Compound	Space group	Functional	CIE L*
In₂Ag₁₀Ca	Fmmm	ML-DFT-r2SCAN	92.4